Surrogate-model predictions

ML-r2SCAN+rVV10 run on Ba2ZrO4 (001) [I4/mmm] covered by TaB (001) [Cmcm] (remark: this method failed a lab check: work of separation) finished: interfacial work of separation = 1.8 J m-2
ML-r2SCAN+rVV10 run on KF (100) [Fm-3m] covered by Ti (0001) [P63/mmc] (remark: this method failed a lab check: work of separation) finished: interfacial work of separation = 0.66 J m-2